{"compound": "In0.0625Al0.5Ga0.4375N/AlN on AlN(0001)", "method": "ML-HSE06 + SOC", "predicted Eg(AlN) [eV]": 5.50}
{"compound": "HgO/MgₓZn₁₋ₓO (x = 0.375) heterojunction grown on ZnO(0001)", "method": "ML-HSE06 + SOC", "predicted Eg(Mg₀.₃₇₅Zn₀.₆₂₅O) [eV]": 3.41}